Estimates, from a fitted model

Note that the room-temperature ML-estimated thermal conductivity of intermetallic Sn0.7In0.3 is 23.8 W/(m K).
Note that the room-temperature ML-estimated thermal conductivity of NaLa(MoO4)2 is 2.70 W/(m K).
Note that the room-temperature ML-estimated thermal conductivity of CsCaI0.09Br2.91 is 0.50 W/(m K).
Note that the room-temperature ML-estimated thermal conductivity of TmZn3Ge3As7 is 4.02 W/(m K).
Note that the room-temperature ML-estimated thermal conductivity of SeO is 1.09 W/(m K).
Note that the room-temperature ML-estimated thermal conductivity of K12Co2Si2Se11S is 0.70 W/(m K).
Note that the room-temperature ML-estimated thermal conductivity of BaAl2GeSe6 is 0.70 W/(m K).
Note that the room-temperature ML-estimated thermal conductivity of Zr0.37Hf0.63C0.82 (zirconium hafnium carbide) is 49.7 W/(m K).
Note that the room-temperature ML-estimated thermal conductivity of Rb3AgS2 (rubidium silver sulfide) is 0.90 W/(m K).
Note that the room-temperature ML-estimated thermal conductivity of Ni0.8Fe2.2S is 2.01 W/(m K).